Properties predicted by machine learning for materials that may not exist (not calculations)

SiO2/HfO2 (amorphous, oxide dipole layer with Rb/Y = 50/50); ML-DFT-r2SCAN (remark: a learned potential made the glass; this method failed a lab check; the HfO2 is largely crystalline); shift in threshold voltage -1.26 V